Surrogate-model predictions

Crystal  Symmetry  Case  Theory  Result
tetragonal rutile tin dioxide  -  Ag_Sn–H_i  estimated HSE  association energy (energy cost of separating the pair) for (Ag_Sn-H_i)′ from Ag_Sn′′ + H_i^• 1.6 eV
ferroelectric orthorhombic hafnia  -  Mo_Hf–Sn_Hf  ML-HSE  association energy (energy cost of separating the pair) for (Mo_Hf-Sn_Hf)′′ from Mo_Hf^× + Sn_Hf′′ 0.13 eV
θ-aluminum oxide  C2/m, no. 12  As_O–Ti_Al  surrogate HSE  association energy (energy cost of separating the pair) for EF at the CBM -0.07 eV
diamond cubic Si  Fd-3m  Bi on Si's site next to Pd on Si's site  estimated HSE  association energy (energy cost of separating the pair) for (Bi_Si-Pd_Si)′ from Bi_Si^× + Pd_Si′ 0.79 eV
beta-silicon nitride  P63/m, no. 176  As_N–Zn_Si  ML-predicted HSE  association energy (energy cost of separating the pair) for neutral defects 3.26 eV
molybdenite (molybdenum disulphide)  P63/mmc, no. 194  Ta_Mo–Zn_Mo  surrogate HSE  association energy (energy cost of separating the pair) for (Ta_Mo-Zn_Mo)′′′ from Ta_Mo′ + Zn_Mo′′ -0.89 eV
cubic scandia  Ia-3, no. 206  Te_O–Ti_Sc  ML-estimated HSE  association energy (energy cost of separating the pair) for (Te_O-Ti_Sc)^••• from Te_O^•• + Ti_Sc^• 0.22 eV
InGaZnO4 (IGZO)  P2/m, no. 10  Ag_In–Y_In, alloy in an ordered configuration  ML-predicted HSE  association energy (energy cost of separating the pair) for (Ag_In-Y_In)^× from Ag_In^× + Y_In^× 0.12 eV
zinc-blende ZnS  F-43m  Ga on Zn's site next to Mn on Zn's site  ML-predicted HSE  association energy (energy cost of separating the pair) for (Ga_Zn-Mn_Zn)^•• from Ga_Zn^• + Mn_Zn^• -0.28 eV
cubic boron nitride  -  F_N–Cu_i  surrogate HSE  association energy (energy cost of separating the pair) for EF at the CBM 2.56 eV
wurtzite AlN  P63mc  Be on Al's site next to Fe on Al's site  estimated HSE  association energy (energy cost of separating the pair) for (Be_Al-Fe_Al)^× from Be_Al^× + Fe_Al^× 0.29 eV
β-gallium(III) oxide  C2/m, no. 12  Mo_Ga–Zr_Ga  ML-estimated HSE  association energy (energy cost of separating the pair) for (Mo_Ga-Zr_Ga)^• from Mo_Ga^× + Zr_Ga^• 0.08 eV
4H-silicon carbide  -  Sn_C–Y_Si  ML-estimated HSE  association energy (energy cost of separating the pair) for (Sn_C-Y_Si)′ from Sn_C^× + Y_Si′ 0.1 eV
sphalerite zinc telluride  -  Vac_Zn–F_i  ML-estimated HSE  association energy (energy cost of separating the pair) for EF at midgap -0.61 eV
c-indium(III) oxide  -  phosphorus dopant on an oxygen site adjacent to a vanadium interstitial defect  estimated HSE  association energy (energy cost of separating the pair) for EF at midgap -0.82 eV
zircon-type hafnium silicate  -  W_Hf–Cu_i  ML-estimated HSE  association energy (energy cost of separating the pair) for (W_Hf-Cu_i)′′′′ from W_Hf′′′ + Cu_i′ 1.55 eV